La6TeO12 (0001) (R-3) by an ML model of the study of adsorption in HSE06+D4 (starting from r2SCAN's structures) -> adsorption energy of OH by HSE06+D4 1.44 eV
CuPt2Fe (105) (I4/mmm) by ML-RPBE -> adsorption energy of N by RPBE 0.60 eV
Ru9Zn7Sb8 (Fm-3m), (311) surface by ML-RPBE -> adsorption energy of H by RPBE -0.64 eV
Ti4Ta (100) (C2/m) by ML-RPBE -> adsorption energy of O by RPBE -3.10 eV
Sc8PtAl2 (Immm), (112) surface by ML-RPBE -> adsorption energy of O by RPBE -3.57 eV
Cs4CuSe8 (0001) (P63/mmc) by an ML model of the study of adsorption in HSE06+D4 (starting from r2SCAN's structures) -> adsorption energy of S by HSE06+D4 0.22 eV
TaCr2Si14Ir2Ru5 (010) (P1) by an ML model of the study of adsorption in HSE06 (starting from r2SCAN+rVV10's structures) -> adsorption energy of CO by HSE06 -1.69 eV
Ga2Ni4P (100) (Pnma) by an ML model of the study of adsorption in HSE06 (starting from r2SCAN's structures) -> adsorption energy of Cl by HSE06 -1.17 eV
TiNi3S4 (211) (P-43m) by ML-r²SCAN -> adsorption energy of F by r2SCAN -0.66 eV
Zr2GeSi3 (031) (Amm2) by ML-RPBE -> adsorption energy of H by RPBE -0.40 eV
CuCaTeSO8 (010) (Pbcn) by an ML model of the study of adsorption in HSE06 (starting from r2SCAN's structures) -> adsorption energy of CO by HSE06 -0.30 eV
VRhIrPt (P4/nmm), (110) surface by ML-r²SCAN -> adsorption energy of S by r2SCAN -2.79 eV